## amorphous 52SiO2·29SrO·19MgO
ML-hybrid DFT (HSE06) results
remark: a learned potential made the glass
estimated gap with tail states: 5.39 eV